Output of a DFT surrogate for real and hypothetical materials (not first-principles results).

formula, space group, case, theory, remark, result
amorphous Ge18As10Te52Se20, -, -, ML-r2SCAN+rVV10, a learned potential made the glass, density 5.09 g/cm³
L12 VIr3(110)/cubic GeTe(100), -, -, ML-r2SCAN+rVV10 with HSE06 band edges, this method failed a lab check, electron barrier 0.39 eV
In4S3Se, No. 31, -, ML-evGW0, -, predicted band gap 2.21 eV
AlRhRuZn, No. 216, -, ML-DFT-r2SCAN, -, plasma frequency 6.57 eV
Ba4Au2O7, P21/c, "(10-1) surface, from the bulk band edges", ML-DFT-HSE06, -, ionization energy 4.17 eV
CuAl2Sn2P5, P3, at 300 K, ML-DFT-r2SCAN, -, isotopically pure lattice thermal conductivity 18.4 W/(m K)
Cd2Hg2MgO5, No. 4, -, ML-HSEsol, -, energy of formation -1.09 eV/atom
KInMo2O8, P-1, -, ML-DFT-r2SCAN, -, static permittivity 8.1